Machine-learning estimates, not calculations

Q: What does ML-estimated r2SCAN+rVV10 give for Pb(111) on LiCl(001) (rock salt structure) (remark: this method failed a lab check: a work of adhesion's change between two substrates)?
A: The interfacial work of separation is 0.27 J/m^2.

Task: estimate the ML-estimated r2SCAN+rVV10 result for PtAl(110) deposited on LiCl(100) (remark: this method failed a lab check: work of separation).
Answer: interfacial work of separation 0.45 J/m^2

Task: estimate the ML-estimated r2SCAN+rVV10 result for ScPtSb(110) deposited on YPO$_{4}$(100).
Answer: interfacial work of separation 1.33 J/m^2

Task: estimate the ML-estimated r2SCAN+rVV10 result for Fd-3m LiZn(111) on Pm-3m ScPd3(111).
Answer: interfacial work of separation 2.19 J/m^2